## InAg4BiSe3 [F-43m]
ML-r2SCAN+D4 results
estimated bandgap energy: 0.00 eV

## PbBiTe2 [R-3m]
ML-r²SCAN results
estimated bandgap energy: 0.00 eV

## BaSrTi6N2O11 [P2]
ML-r²SCAN results
estimated bandgap energy: 2.30 eV

## TiV5Fe3Pt [P2/m]
ML-r²SCAN results
estimated bandgap energy: 0.00 eV